ZrBa<sub>3</sub>S<sub>5</sub> [I4/mcm, #140], native S interstitial (S<sub>i</sub>) by ML-DD-RSH-CAM (remark: further charges may be stable) → transition level above valence band (+1/0) 0.5 eV
Al2GaSb3 [F-43m], Sb vacancy by ML-DD-RSH-CAM (remark: further charges may be stable) → transition level above valence band (+1/0) 0.7 eV